Machine-learning estimates, not calculations

* molybdenite (MoS2) (space group P6_3/mmc), F–Li defect pair (F_i–Li_Mo): surrogate DFT-HSE06 E_bind (neutral defects, isolated defects minus complex) 1.17 eV
* 4H-SiC, vacancy-mediated Sr diffusion on the Si sublattice, net charge -4: ML-predicted DFT-HSE06 migration barrier 3.99 eV
* InGaZnO4 (space group P2/m), N–As defect pair (N_O–As_In), ordered alloy phase: ML-predicted DFT-HSE06 E_bind (As_In (q = +2) + N_O (q = -1) ⇌ (As_In-N_O) (q = +1), isolated defects minus complex) 1.5 eV
* rutile SnO2 (space group P42/mnm), As on O's site next to interstitial vanadium (V, which isn't a vacancy): surrogate DFT-HSE06 E_bind (As_O (q = 0) + vanadium_i (q = +3) ⇌ (As_O-vanadium_i) (q = +3), isolated defects minus complex) 0.75 eV